In place of calculations or measurements, all entries below give a machine-learned model's estimate of what the named method would yield. Some random noise has been added.

In this work, the dopant segregation energy (positive if the dopant prefers the semiconductor interior to every interface site) for Fe at an interstitial site at the interface of a-TiO2 on germanium(100) (remark: an idealized interface; a learned potential made the glass) at the ML-estimated DFT (r2SCAN) level is about -1.42 eV.
In the ML-estimated DFT (r2SCAN) description of the a-SiO1.22N0.52/SiGe(100) heterointerface hosting a single P atom replacing Si (remark: an idealized interface; a learned potential made the glass), the bulk-to-interface segregation energy is -0.9 eV.
For a single Ti interstitial sitting between the copper film and the germanium(110) surface (remark: an idealized interface), we find the ML-estimated DFT (r2SCAN) dopant segregation energy (positive if the dopant prefers the semiconductor interior to every interface site) to be about -2.18 eV.
Going by ML-estimated DFT (r2SCAN), the best-site segregation energy (interface minus semiconductor interior) for an extra Fe atom between lattice sites at the buried interface of tin-covered germanium(100) (remark: an idealized interface) should be -2.8 eV.
With exchange and correlation described by ML-estimated DFT (r2SCAN), the dopant segregation energy for the PtIn2 (relaxed from COD 9009697)/silicon(100) interface with the Nb interstitial (remark: an idealized interface) is -1.8 eV.
Evaluating the solute segregation energy (energy with the dopant at its preferred interface site less that with it in the semiconductor) for the Ru interstitial at the boundary between germanium(100) and a film of copper (remark: an idealized interface) with ML-estimated DFT (r2SCAN) gives -2.74 eV.
Within the ML-estimated DFT (r2SCAN) approximation, the best-site segregation energy for the Co interstitial located at the silicon(100)/niobium trialuminide boundary (remark: an idealized interface) takes the value -1.7 eV.
The ML-estimated DFT (r2SCAN) prediction for the segregation energy (best interface site versus semiconductor bulk, negative values favour pile-up) of a single Ni interstitial sitting between the Ni3Ge film and the silicon(111) surface (remark: an idealized interface) is -1.21 eV.
With exchange and correlation described by ML-estimated DFT (r2SCAN), the interfacial segregation energy for substitutional Mg on the Si site at the interface that SiGe(110) forms with dizirconium silicide (remark: an idealized interface) is -2.3 eV.
If you need the minimum segregation energy (interface minus semiconductor interior, at the most favourable site) for the O_i defect at the interface that silicon(110) forms with tungsten (remark: an idealized interface), ML-estimated DFT (r2SCAN) gives -0.6 eV.
The interfacial segregation energy obtained with ML-estimated DFT (r2SCAN) for the In-on-Si substitution at the plane of contact between Zr5Ge3 and silicon(111) (remark: an idealized interface) is about -1.27 eV.
The ML-estimated DFT (r2SCAN) functional places the best-site segregation energy (interface minus semiconductor interior) for Zn occupying one Si site located at the silicon(100)/TiPdGe boundary (remark: an idealized interface) at -2.28 eV.
